{"compound": "a-ZrO0.8N0.8/4H-SiC insulator-semiconductor interface", "method": "ML-r2SCAN with hybrid band edges", "remark": "a learned potential made the glass; this method failed a lab check", "band offset CBM(Zr1O0.8N0.8) − CBM(4H-SiC) [eV]": -0.60}
{"compound": "a-Ti0.7Si0.3O2/InGaSb2 insulator-semiconductor interface", "method": "ML-r2SCAN with hybrid band edges", "remark": "a learned potential made the glass; this method failed a lab check", "band offset CBM(Ti0.7Si0.3O2) − CBM(InGaSb2) [eV]": 1.91}
{"compound": "amorphous Sn0.7Be0.3O1.7 on monolayer MoS2", "method": "ML-r2SCAN with hybrid band edges", "remark": "a learned potential made the glass; this method failed a lab check", "band offset CBM(Sn0.7Be0.3O1.7) − CBM(MoS2) [eV]": -0.81}
{"compound": "amorphous Ho0.6Al0.4O1.5 on 4H-SiC", "method": "ML-r2SCAN with hybrid band edges", "remark": "a learned potential made the glass; this method failed a lab check; 4f levels left out", "band offset CBM(Ho0.6Al0.4O1.5) − CBM(4H-SiC) [eV]": 0.52}
{"compound": "a-HfSrO3/4H-SiC insulator-semiconductor interface", "method": "ML-r2SCAN with hybrid band edges", "remark": "a learned potential made the glass; this method failed a lab check", "band offset CBM(HfSrO3) − CBM(4H-SiC) [eV]": 0.21}
{"compound": "a-LaO1.29N0.14/SiGe3 insulator-semiconductor interface", "method": "ML-r2SCAN with hybrid band edges", "remark": "a learned potential made the glass; this method failed a lab check", "band offset CBM(La1O1.29N0.14) − CBM(SiGe3) [eV]": 1.85}
{"compound": "a-Ho0.9Y0.1O0.91N0.39/Ge insulator-semiconductor interface", "method": "ML-r2SCAN with hybrid band edges", "remark": "a learned potential made the glass; this method failed a lab check; 4f levels left out", "band offset CBM(Ho0.9Y0.1O0.91N0.39) − CBM(Ge) [eV]": 1.76}
{"compound": "a-Zr0.7Al0.3O1.59N0.18/1L MoS2 insulator-semiconductor interface", "method": "ML-r2SCAN with hybrid band edges", "remark": "a learned potential made the glass; this method failed a lab check", "band offset CBM(Zr0.7Al0.3O1.59N0.18) − CBM(MoS2) [eV]": 1.86}
{"compound": "a-Ga0.8Nd0.2O1.5/4H-SiC insulator-semiconductor interface", "method": "ML-r2SCAN with hybrid band edges", "remark": "a learned potential made the glass; this method failed a lab check; 4f levels left out", "band offset CBM(Ga0.8Nd0.2O1.5) − CBM(4H-SiC) [eV]": -0.59}
{"compound": "amorphous Si0.8Lu0.2O1.9 on 4H-SiC", "method": "ML-r2SCAN with hybrid band edges", "remark": "a learned potential made the glass; this method failed a lab check", "band offset CBM(Si0.8Lu0.2O1.9) − CBM(4H-SiC) [eV]": 2.32}
{"compound": "a-Hf0.6B0.4O1.8/GaN insulator-semiconductor interface", "method": "ML-r2SCAN with hybrid band edges", "remark": "a learned potential made the glass; this method failed a lab check", "band offset CBM(Hf0.6B0.4O1.8) − CBM(GaN) [eV]": 2.59}
{"compound": "amorphous Ti0.9P0.1O1.76N0.2 on GaN", "method": "ML-r2SCAN with hybrid band edges", "remark": "a learned potential made the glass; this method failed a lab check", "band offset CBM(Ti0.9P0.1O1.76N0.2) − CBM(GaN) [eV]": 0.64}
{"compound": "a-Al0.6Hf0.4O1.7/InAs insulator-semiconductor interface", "method": "ML-r2SCAN with hybrid band edges", "remark": "a learned potential made the glass; this method failed a lab check", "band offset CBM(Al0.6Hf0.4O1.7) − CBM(InAs) [eV]": 3.65}
{"compound": "a-Mg0.8Sc0.2O1.1/1L MoTe2 insulator-semiconductor interface", "method": "ML-r2SCAN with hybrid band edges", "remark": "a learned potential made the glass; this method failed a lab check", "band offset CBM(Mg0.8Sc0.2O1.1) − CBM(MoTe2) [eV]": 2.60}
{"compound": "a-Zr0.7Hf0.3O2/1L MoS2 insulator-semiconductor interface", "method": "ML-r2SCAN with hybrid band edges", "remark": "a learned potential made the glass; this method failed a lab check", "band offset CBM(Zr0.7Hf0.3O2) − CBM(MoS2) [eV]": 1.95}
{"compound": "a-Ca0.7La0.3O1.15/GaAs insulator-semiconductor interface", "method": "ML-r2SCAN with hybrid band edges", "remark": "a learned potential made the glass; this method failed a lab check", "band offset CBM(Ca0.7La0.3O1.15) − CBM(GaAs) [eV]": 1.54}
{"compound": "a-Fe0.6Pr0.4O1.5/GaN insulator-semiconductor interface", "method": "ML-r2SCAN with hybrid band edges", "remark": "a learned potential made the glass; this method failed a lab check; 4f levels left out", "band offset CBM(Fe0.6Pr0.4O1.5) − CBM(GaN) [eV]": 1.25}
{"compound": "amorphous Si0.6Al0.4O1.54N0.17 on SiGe", "method": "ML-r2SCAN with hybrid band edges", "remark": "a learned potential made the glass; this method failed a lab check", "band offset CBM(Si0.6Al0.4O1.54N0.17) − CBM(SiGe) [eV]": 2.94}
{"compound": "a-Ta0.7Sc0.3O2.2/GaN insulator-semiconductor interface", "method": "ML-r2SCAN with hybrid band edges", "remark": "a learned potential made the glass; this method failed a lab check", "band offset CBM(Ta0.7Sc0.3O2.2) − CBM(GaN) [eV]": 1.51}
{"compound": "amorphous Nb0.7Al0.3O2.2 on GaAs", "method": "ML-r2SCAN with hybrid band edges", "remark": "a learned potential made the glass; this method failed a lab check", "band offset CBM(Nb0.7Al0.3O2.2) − CBM(GaAs) [eV]": 0.83}
{"compound": "a-Ti0.6Ta0.4O1.34N0.57/1L MoS2 insulator-semiconductor interface", "method": "ML-r2SCAN with hybrid band edges", "remark": "a learned potential made the glass; this method failed a lab check", "band offset CBM(Ti0.6Ta0.4O1.34N0.57) − CBM(MoS2) [eV]": 0.39}
{"compound": "a-Ta2O5/Ga2AsP insulator-semiconductor interface", "method": "ML-r2SCAN with hybrid band edges", "remark": "a learned potential made the glass; this method failed a lab check", "band offset CBM(Ta2O5) − CBM(Ga2AsP) [eV]": 0.72}
{"compound": "a-Tm0.9La0.1O1.5/Ge insulator-semiconductor interface", "method": "ML-r2SCAN with hybrid band edges", "remark": "a learned potential made the glass; this method failed a lab check; 4f levels left out", "band offset CBM(Tm0.9La0.1O1.5) − CBM(Ge) [eV]": 2.68}
{"compound": "amorphous Nb0.8Ti0.2O2.4 on 4H-SiC", "method": "ML-r2SCAN with hybrid band edges", "remark": "a learned potential made the glass; this method failed a lab check", "band offset CBM(Nb0.8Ti0.2O2.4) − CBM(4H-SiC) [eV]": -0.20}